Estimates from a network trained on simulations for real and hypothetical materials.

- Ga62H17N17Ti4 glass (1.921 g/cc): ML-r2SCAN+rVV10 (remark: a learned potential made the glass) tensile modulus 81 GPa